Estimated by a model fitted to DFT

Compound; Space group; System; Method; Result
MgO; Fm-3m; Ge migration by the interstitial mechanism, rock-salt, charge +4; ML-HSE06; long-range migration barrier 2.39 eV
SnO2; P42/mnm; Cd migration by the interstitial mechanism, rutile, charge +2; ML-predicted HSE06; migration barrier 0.19 eV